Machine-learning estimates, not calculations

[surrogate r2SCAN] HfO2, diffusing P interstitials carrying total charge +3, monoclinic: activation energy for migration = 2.51 eV